Approximate values from a learned model for possibly hypothetical materials (not simulated directly).

With ML-DFT (r2SCAN), we obtain for Ba5Te3O14 in Cmce a κ_min of 0.84 W/m-K.
Calculations on I41/amd SrCu2O2(100) on P2/c InTaO4(010) with ML-r2SCAN+rVV10 with HSE06 band edges yield a barrier height for electrons going from the substrate to the film of -0.11 eV.
With ML-r2SCAN+rVV10, we obtain for C4Br5N3O5 in Cmc21 an E(VB) − E(VB−1) of 0.002 eV.
With ML-r2SCAN+U and HSE06, we obtain for Al4CoO8Zn in F-43m an elastic stiffness constant C44 of 134.8 GPa.
With ML-HSE06+SOC, we obtain for the junction between Ge0.5Si0.5 and Ge0.125Si0.875, coherently strained to (110)-oriented GaAs a predicted E_g(first layer) of 0.92 eV.
Calculations on F6MnPd in R-3 with ML-r2SCAN shifted to the HSE06 gap yield a direct-transition absorption coefficient α(589 nm) of 26.3 per μm.
Calculations on CRuY2Zn in P4/mmm with ML-DFT (r2SCAN) yield an elastic stiffness constant C44 of 48.0 GPa.
With ML-DFT (r2SCAN), we obtain for GaSnW in Pnma a solar-weighted absorptance of an optically thick sample of 49.8 %.
Calculations on Zn3BeSe4 in P-43m with ML-DFT (r2SCAN) yield a vibrational free energy at 600 K of -145 meV per atom.
With ML-r2SCAN shifted to the HSE06 gap, we obtain for CuKLu2Se4 in Cmcm a limiting efficiency of a 0.5-micrometre-thick solar cell based on the direct absorption spectrum of 11.8 %.
Calculations on In6Ir6Sr in Immm with ML-DFT (r2SCAN) yield a Debye velocity of 2.47 km/s.
With ML-DFT (r2SCAN), we obtain for IrIn3B2 in C2/m a density ρ of 8.57 g cm⁻³.
With ML-r2SCAN+rVV10, we obtain for As2Fr4K11P3 in P1 an elastic stiffness constant C44 of 6.8 GPa.
Calculations on Ba3MoN4 in Pbca with ML-DFT (r2SCAN) yield an E(VB) − E(VB−1) of 0.000 eV.
Calculations on Ga7LaNi5 in Imm2 with ML-DFT (r2SCAN) yield a ratio of bulk modulus to shear modulus of 2.00.
Calculations on Cr2InO8Rb in C2/m with ML-DFT (r2SCAN) yield an effective hole mass along the crystallographic c axis of 7.4 mₑ.
Calculations on Co4Mg3Si4 in I-43m with ML-DFT (r2SCAN) yield a reflectivity at the bottom of the spectral dip of 39.1 %.
With ML-r2SCAN shifted to the HSE06 gap, we obtain for HfMg3O18Te3Ti2 in P312 a direct-transition absorption coefficient α(589 nm) of 0.0 per μm.
Calculations on Hf3NSn in Cmcm with ML-DFT (r2SCAN) yield a K of 160 GPa.
With ML-DFT (r2SCAN), we obtain for Fe2Ga3Ni8Sc12Zn15 in P4/nmm a reflectance at a wavelength of 633 nm of 57.0 %.
Calculations on C6H8ClNGa3 in P21/c with ML-hybrid DFT (HSE06) yield a predicted E_g (with SOC) of 4.02 eV.
With ML-DFT (r2SCAN), we obtain for LaMg11Ta7Ti7Ni22 in P4/mmm an interband ε_2 at 0.5 eV of 93.
With ML-DFT (r2SCAN), we obtain for MgHgO2 in C2/c a largest phonon frequency in the Brillouin zone of 709 cm^-1.
With ML-DFT (r2SCAN), we obtain for Tl2HfSi3O9 in P63/m (at 300 K) a thermal diffusivity due to phonons of 0.49 mm²/s.